O₃RaSi [C2/c, monoclinic], (100) surface plane, from the bulk band edges
functional: ML-HSE06
ionization potential: 6.2 eV

AlLi₃O₅Si [Pna2₁, orthorhombic], (320) surface plane, from the bulk band edges
functional: ML-r²SCAN
ionization potential: 6.7 eV

Ac₄N₂S₃ [Pnnm, orthorhombic], (100) surface plane, from the bulk band edges
functional: ML-HSE06
ionization potential: 4.6 eV

Al₆InSb₇ [P6₃, hexagonal], (101̄0) surface plane, from the bulk band edges
functional: ML-r²SCAN+rVV10
ionization potential: 5.0 eV

AuF₆Rb [R3̄, rhombohedral], (112̄0) surface plane, from the bulk band edges
functional: ML-HSE06
ionization potential: 10.7 eV

CuNa₄O₄ [P1̄, triclinic], (110) surface plane, from the bulk band edges
functional: ML-HSE06
ionization potential: 4.5 eV

BCa₂S₅Sc [Cmc2₁, orthorhombic], (100) surface plane, from the bulk band edges
functional: ML-r²SCAN+rVV10
ionization potential: 5.4 eV

O₂₅Ta₉V [I4̄, tetragonal], (120) surface plane, from the bulk band edges
functional: ML-HSE06
ionization potential: 8.8 eV